At the ML-r²SCAN level, AuSi3Al in C2/m shows an imaginary part of the interband dielectric function at 1 eV of 11.6.
At the ML-r²SCAN level, Sr2Al2O5 in Ima2 shows a C33 of 241 GPa.